Estimated by a model fitted to DFT

Ir(111)/ZrSi2(001) by ML-estimated r²SCAN+rVV10 (remark: this method has passed no lab check, and failed one on pairs that react) → work of separation (WoS) 4.33 J m⁻²
Ta2AlC(0001)/rhombohedral Al2O3(01-12) stack by ML-estimated r²SCAN+rVV10 (remark: this method failed a lab check: work of separation) → work of interfacial separation 2.36 J m⁻²
Al(110)/Pt2B(10-10) stack by ML-estimated r²SCAN+rVV10 → work of interfacial separation 3.11 J m⁻²
KSmS2(10-14)/InGaP2(112) [zincblende (110)] stack by ML-estimated r²SCAN+rVV10 → work of interfacial separation 0.57 J m⁻²
ThN(100)/Bi2Ru2O7(100) stack by ML-estimated r²SCAN+rVV10 → work of interfacial separation 4.8 J m⁻²
P42/mnm RuO2(110) on I41md TaAs(001) by ML-estimated r²SCAN+rVV10 → work of interfacial separation 4.17 J m⁻²
ZnV2O6(001)/Y2SiO5(20-1) stack by ML-estimated r²SCAN+rVV10 → work of interfacial separation 1.19 J m⁻²
Hf(0001) on Si3N4(0001) (β-silicon nitride structure) by ML-estimated r²SCAN+rVV10 (remark: this method failed its lab check) → work of separation (WoS) 3.56 J m⁻²